Rough figures, taken from calculations and perturbed at random

crystal & space group & system & functional & charge-neutral pair binding energy [eV] \\
\hline
monoclinic HfO2 & P21/c & single Sc atom replacing Hf and Sn occupying one Hf site side by side & approximate HSE06 & 0.05 \\